Estimated by a model fitted to DFT

Formula  Functional  Remark  W_sep [J/m2]
Pnma BiF3(100) on Pm-3m Na3OCl(100)  surrogate r2SCAN+rVV10  -  1.51
Cmc21 MoP2(111) on Pm-3m YbHg(111)  surrogate r2SCAN+rVV10  -  2.04
AuSn(0001) (P63/mmc)/Na2Te(111) (Fm-3m)  surrogate r2SCAN+rVV10  this method failed a lab check: work of separation  0.74
Pd3B(001) (Pnma)/CaCN2(01-12) (R-3m)  surrogate r2SCAN+rVV10  this method failed a lab check: work of separation  1.05
Pm-3m NdHg(100) on Pnma SrHfO3(010)  surrogate r2SCAN+rVV10  this method failed a lab check: work of separation  1.65
CaMg2As2(0001) (P-3m1)/GeO2(10-10) (P3121)  surrogate r2SCAN+rVV10  -  2.16
Rh(001) on Sr-ended SrSnO3(010) (orthorhombic perovskite structure)  surrogate r2SCAN+rVV10  this method failed a lab check: a work of adhesion's change between two substrates  1.23
V5Si3(110) (I4/mcm)/SiO2(10-11) (P3221)  surrogate r2SCAN+rVV10  this method failed a lab check: work of separation  3.29
Im-3m Li(100) on Pm-3m TmMg(100)  surrogate r2SCAN+rVV10  -  1.46
CoGe(100) (C2/m)/ZrIr3(100) (Pm-3m)  surrogate r2SCAN+rVV10  -  3.95
Ni(111) on Co-terminated FeSi-structured CoSi(111)  surrogate r2SCAN+rVV10  this method has passed no lab check, and failed one on pairs that react  4.12
ZrTe(10-11) (P-6m2)/Nb5N6(0001) (P63/mcm)  surrogate r2SCAN+rVV10  -  1.75